## rhombohedral O₁₁SrTa₂V₂ (R-3m, no. 166), (0001) face
ML-DFT-r2SCAN results
ionisation energy: 6.00 eV

## triclinic MgO₅SiTi (P1, no. 1), (100) face, from the bulk band edges
ML-DFT-r2SCAN results
ionisation energy: 7.83 eV

## trigonal Ga₃O₁₄SbSi₂Sr₃ (P321, no. 150), Co substituting for Ga (CoGa), at the chemical potential limit most favorable to the defect
ML-r2SCAN with HSE06 band edges results
remark: further charges may be stable
defect formation energy with EF halfway between the VBM and CBM: 0.33 eV

## LiZr3Zn2N (Fd-3m)
ML-DFT-r2SCAN results
ρ(300 K): 163 μΩ-cm

## hexagonal Rh₆Si₄Y (P-6m2, no. 187), (10-10) face
ML-DFT-r2SCAN results
electron work function: 4.11 eV

## monoclinic Ga₂S₃ (Cc, no. 9), Mg substituting for Ga (MgGa)
ML-DFT-HSE06 results
remark: further charges may be stable
transition level ε(−1/0) measured from the VBM: 0.63 eV

## triclinic GdO₆ReSr (P1, no. 1)
ML-DFT-r2SCAN results
isotropic average of the lattice thermal conductivity tensor at room temperature without isotopic disorder (phonon Boltzmann equation, r2SCAN meta-GGA): 2.39 W m⁻¹ K⁻¹

## Sc4TiTa3N8 (R-3m)
ML-DFT-r2SCAN results
ωp: 6.20 eV

## rhombohedral Cu₂Mg₃ (R-3c, no. 167)
ML-DFT-r2SCAN results
ΔEf: -0.03 eV atom⁻¹

## orthorhombic O₅SiV₂ (Fddd, no. 70), (001) face, from the bulk band edges
ML-r2SCAN+U results
ionisation energy: 5.48 eV

## hexagonal Co₇F₁₈InVYb (P-6c2, no. 188)
ML-DFT-HSE06 results
predicted Eg: 1.57 eV

## orthorhombic Ba₂In₂O₅ (100) on top of cubic Ge (100), lattice match 2
ML-r2SCAN+rVV10 with HSE06 band edges results
VBO (Ba₂In₂O₅ relative to Ge): -1.36 eV

## triclinic C₂₂H₁₆N₆O₁₀Zn (P-1, no. 2)
ML-r2SCAN+rVV10 results
CBM effective mass: 8.1 m_0

## cubic As₄Ca₃Nb₂ (F-43m, no. 216)
ML-DFT-r2SCAN results
ΔEf: -0.84 eV atom⁻¹

## amorphous silicon lanthanum yttrium oxynitride (La/(Si+La+Y) = 0.36, Y/(Si+La+Y) = 0.15, N/(N+O) = 0.15)
ML-DFT-HSE06 results
remark: a learned potential made the glass
predicted Eg including tail states: 4.67 eV

## cubic Pd (100) on top of cubic BeTe (110)
ML-r2SCAN+rVV10 with HSE06 band edges results
remark: this method failed a lab check
n-type Schottky barrier height: 1.54 eV